Estimates for ideal, clean interfaces

With estimated r²SCAN+rVV10, we obtain for Fm-3m ZrC(100) on I4/mmm VNi3(001) an ideal work of separation of 4.54 J/m^2.
With estimated r²SCAN+rVV10, we obtain for Si-terminated caesium chloride-type RuSi(111) with a Ti(0001) overlayer (remark: this method has passed no lab check, and failed one on pairs that react) an ideal work of separation of 4.32 J/m^2.
Calculations on Fm3̄m Ni(111) deposited on Pm3̄n V₃Sb(110) with estimated r²SCAN+rVV10 yield an ideal work of separation of 4.68 J/m^2.
Calculations on Im3̄m Fe(111) deposited on Fm3̄m HfO₂(111) with estimated r²SCAN+rVV10 (remark: this method failed a lab check: work of separation) yield an ideal work of separation of 1.36 J/m^2.
Calculations on Cmcm SrSn(001) deposited on Pnma BaCu₂S₂(100) with estimated r²SCAN+rVV10 (remark: this method failed a lab check: work of separation) yield an ideal work of separation of 1.45 J/m^2.
With estimated r²SCAN+rVV10, we obtain for P4/nmm Ta₂Se(001) deposited on Cmc2₁ Ag₂GeS₃(110) (remark: this method failed a lab check: work of separation) an ideal work of separation of 0.38 J/m^2.
Calculations on Fddd TiGe₂(001) deposited on Pnma ScAlO₃(110) with estimated r²SCAN+rVV10 (remark: this method failed a lab check: work of separation) yield an ideal work of separation of 1.66 J/m^2.
Calculations on Fm-3m PtSn2(110) on Fm-3m KBr(100) with estimated r²SCAN+rVV10 (remark: this method failed a lab check: work of separation) yield an ideal work of separation of 0.29 J/m^2.